Rough figures, taken from calculations and perturbed at random

| Formula | Space group | System | Method | Remark | Result |
|---|---|---|---|---|---|
| HfO2 | Pca21 | Sr on Hf's site next to Zr on Hf's site | approximate HSE06 | the host may rearrange around Sr_Hf–Zr_Hf(+2); the host may rearrange around Sr_Hf(+2) | binding energy E_b ((Sr_Hf–Zr_Hf)•• from Sr_Hf•• + Zr_Hf×, positive if bound) 0.08 eV |
| monoclinic zirconium oxide | - | Hf substitutional on Zr complexed with a Hf substitutional on Zr | approximate HSE06 | - | binding energy E_b (neutral defects, positive if bound) 0.41 eV |